Crystal & Symmetry & Case & Theory & Remark & Result \\
\hline
BaMg$_{2}$P$_{2}$ & #164 & Pt incorporated on the Mg sublattice (Pt$_\text{Mg}$), in the growth that favours it most & ML-r²SCAN+rVV10 with HSE06 band edges & further charges may be stable & formation energy ΔE$_{f}$ with the Fermi level at the center of the bandgap 2.3 eV \\
Sr on AlGaN2(000-1) & - & - & ML-r2SCAN & - & interface energy E$_{int}$ 0.6 J/m^2 \\
Ba$_{3}$LaBi$_{3}$ & #14 & (100) surface plane, from the bulk band edges & ML-r²SCAN+rVV10 & - & E$_{vac}$ − E$_{VBM}$ 3.5 eV \\
melt-quenched amorphous (Nb$_{2}$O$_{5}$)$_{0.389}$(ZrO$_{2}$)$_{0.611}$ & - & - & ML-r²SCAN+rVV10 & a learned potential made the glass & formation energy E$_{f}$ -3.2 eV atom⁻¹ \\
Pd$_{15}$Pt$_{4}$Sb & #123 & - & ML-r2SCAN & - & plasma frequency 3.9 eV \\
Mn2Co4Ga & Pmmn & - & ML-r2SCAN & - & ΔE$_{f}$ -0.1 eV atom⁻¹ \\
interface between AuSn and ZnTe (001) & - & - & ML-r2SCAN & - & interface energy E$_{int}$ 0.6 J/m^2 \\
Ag$_{2}$PdBr$_{8}$ & #12 & - & ML-r²SCAN+rVV10 & - & electron effective mass 1.2 m0 \\